Estimates, from a fitted model

Columns: ML-estimated elastic modulus [GPa]; ML-estimated melting point T_m [kelvin]
Dy₃Ta₀.₆₁Nb₀.₃₉O₇ | 202 2378
DyNaTe₃Cd | 36.4 1237
Hf₃Nb₄Ga | 133 1887
Ti₂V₃O₄N | 264 2201
ZrTiGaO | 194 1879
Tb₂Ir₂S₇ | 136 1738
Ni4Ga2.78Sn9.22 | 106 852
Fe₀.₇₁Pt₀.₂₉ | 141 1590
Tb₄Ni₄Pb | 81 1295
Nb₂TlC | 212 1988
Pnma PrCoSb | 104 1554
Nd₂Ho₂MgNi₂ | 51 983
P₅H₇N₃O | 22.5 446
Fm-3m Hf0.95Zr0.05C0.97 | 442 4013
Fm3̄m Co₁.₈₇Mn₀.₁Fe₀.₉₈Si₁.₀₅ | 242 1543
Sc₀.₉₈Ca₀.₀₂CrO₃ | 273 2513
Ta₀.₃₈Ti₀.₅₄V₀.₀₈Ni₀.₆C₀.₄ | 267 1912
Ti₃Si₀.₈₇Ge₀.₁₃C₂ | 333 2494
MoNiC₂ | 349 1851
NbCd₂ | 144 1320
Nb₀.₀₄V₀.₉₆C₀.₈₈ | 438 2839
HfOTaLaSnSe₅ | 70 1460
Sm₂Hf₂O₇ | 235 2625
HfTiC₃W | 480 3149
Co₄Fe₅Pt | 201 1716
HfLuCrTiCuC5 | 273 2168
YbGe₂O₂ | 100 1479
Al0.8Co5.59Fe0.73W0.88 | 269 1567
Er₄IrC₃ | 193 2398
I4/mcm Fe2Se | 83 1162
NaY₃Ge₂P₆ | 89 1511
Ta₂SnC | 222 2332